# Values estimated by a neural network

formula	symmetry	case	functional	ionization potential [eV]
Ca6GdTa3Al2O18	Cm, #8	(20-1) surface	ML-r2SCAN+rVV10	5.2
Ca2ZrO4	Fd-3m	(100) surface	ML-r2SCAN meta-GGA	5.4
CuIn4O7	Cmcm	(130) surface	ML-r2SCAN+U	5.7
Ge2SnO6	P42/mnm, #136	(110) surface	ML-r2SCAN meta-GGA	7.9
LiGe3SbTe5	Cm, #8	(001) surface	ML-r2SCAN+rVV10	4.4
LaTiVN4	Pna21	(100) surface	ML-r2SCAN meta-GGA	4.4
Y2Ni2O5	Cmcm, #63	(131) surface	ML-r2SCAN+U+rVV10	5.0
ScB3S6	P-31c, #163	(10-12) surface	ML-r2SCAN meta-GGA	6.3
Li3PS	R-3m, #166	(01-12) surface	ML-r2SCAN meta-GGA	3.3
Na2PbO3	C2/c	(010) surface	ML-r2SCAN meta-GGA	5.1
Pt2Ga2O7	P2/m, #10	(10-1) surface	ML-r2SCAN meta-GGA	6.6
Sr2YGaO5	P21/c	(100) surface	ML-r2SCAN meta-GGA	5.5
Li2TiBr2Cl4	P42/mnm, #136	(101) surface	ML-r2SCAN+rVV10	7.3
Ag3SbTe4	Pmn21	(010) surface	ML-r2SCAN+rVV10	5.0
Cs5Rb19Te12	P-62m, #189	(11-21) surface	ML-r2SCAN meta-GGA	2.7
MgZn2Cl6	I212121	(012) surface	ML-r2SCAN+rVV10	7.8
LiLaS2	R-3m, #166	(0001) surface	ML-r2SCAN meta-GGA	5.3
Cs2MoO4	C2/m	(110) surface	ML-r2SCAN+rVV10	5.7
Li4Y3BiS8	R-3m, #166	(01-12) surface	ML-r2SCAN+rVV10	5.5
NaSr2Si4O10F	P-1, #2	(110) surface	ML-r2SCAN meta-GGA	6.1
Si15O8N14	Cmc21	(100) surface	ML-r2SCAN meta-GGA	6.9
GaAlBN3	R3m	(11-20) surface	ML-r2SCAN+rVV10	5.7
Ba3Cu2O5	P1, #1	(010) surface	ML-r2SCAN+U+rVV10	3.0
Hg2PbAs7F24	R3m, #160	(11-20) surface	ML-r2SCAN+rVV10	7.1